Estimates for ideal, clean interfaces

At the ML-r²SCAN+rVV10 level, R-3c Al2O3(0001) on R-3m Sr3V2O8(0001) shows a W_sep of 1.94 J/m2.
At the ML-r²SCAN+rVV10 level, Pnma Ni2Si(100) on Pm-3m Sr3BiN(110) (remark: this method failed a lab check: work of separation) shows a W_sep of 1.59 J/m2.
According to ML-r²SCAN+rVV10, the tetragonal Cu2CdSnS4(001)/orthorhombic Sb2S3(101) interface has a W_sep of 0.3 J/m2.
At the ML-r²SCAN+rVV10 level, the cubic TiRu(100)/trigonal HfS2(0001) interface (remark: this method failed a lab check: work of separation) shows a W_sep of 2.19 J/m2.
At the ML-r²SCAN+rVV10 level, Pm-3m Ni3Si(100) on Pbca HfO2(001) (remark: this method failed a lab check: work of separation) shows a W_sep of 2.09 J/m2.
According to ML-r²SCAN+rVV10, the cubic HfN(100)/cubic BaNbO3(110) interface has a W_sep of 1.62 J/m2.
At the ML-r²SCAN+rVV10 level, the cubic VN(100)/cubic TaC(100) interface shows a W_sep of 1.53 J/m2.
According to ML-r²SCAN+rVV10, P63/mmc Zr2InN(10-10) on R32 Ni3Se2(11-20) has a W_sep of 2.62 J/m2.